Every entry in this file is a machine-learned estimate of what the listed functional would return, not a calculated or measured result. Some random noise has been added.

ML-r2SCAN puts the relaxed work of separation for Pd(001) on baddeleyite-type HfO2(-111) with Si at 10.7 atoms per nm² between them (remark: not checked against measurements) at 1.18 J/m².
Using ML-r2SCAN+rVV10, we find that the work of separation after relaxation for the Rh(111)/lithium niobate-type LiNbO3(11-20) junction incorporating 4.9 C atoms per square nanometre (remark: this method failed a lab check: a work of adhesion's change between two substrates) is 1.0 J/m².
Question: For Bi(0001) on VC(001) (rock salt structure) with C at 3.9 atoms per nm² trapped beneath the film (remark: this method has passed no lab check, and failed one on pairs that react), what is the impurity-modified work of separation in ML-r2SCAN+rVV10? Answer: 0.61 J/m2.
Checked the ML-r2SCAN+rVV10 relaxed film-substrate work of separation for Rh(001) on bixbyite-type Sc2O3(110) with S at 0.56 monolayer coverage between them (remark: this method failed a lab check: a work of adhesion's change between two substrates) and got 0.8 J/m2.
Our ML-r2SCAN estimate of the interface segregation energy (referenced to the dopant inside the semiconductor, negative if the best interface site attracts it) for a single Zn atom replacing Si in the interfacial region of WSi2/Si(001) (remark: an idealized interface) is -1.8 eV.
As for a single Nb interstitial as a nearest neighbour of the Al_B substitutional defect in cubic BN, the neutral-pair binding energy (positive when the pair is more stable than its separate neutral parts) with ML-HSE06 comes out at 0.20 eV.
As for Cr(110) on Pb-ended PbTiO3(100) (tetragonal perovskite structure) with H at an areal density of 13.3 nm^-2 where the two meet (remark: this method failed a lab check: a work of adhesion's change between two substrates), the interfacial work of separation with ML-r2SCAN+rVV10 comes out at 0.85 J/m².
